Output of a DFT surrogate for possibly hypothetical materials (not first-principles results):

Al₄CdO₇ (C2/c)
functional: ML-DFT-r2SCAN
elastic constant (C33): 244 GPa

Au₁₇Ca₅Ge₈ (Amm2)
functional: ML-DFT-r2SCAN
elastic constant (C33): 132 GPa

Mn₄SiTe₃ (I4/mmm)
functional: ML-DFT-r2SCAN
elastic constant (C33): 68 GPa

Zr₃Sc₂MgN₆ (C2/m)
functional: ML-DFT-r2SCAN
elastic constant (C33): 443 GPa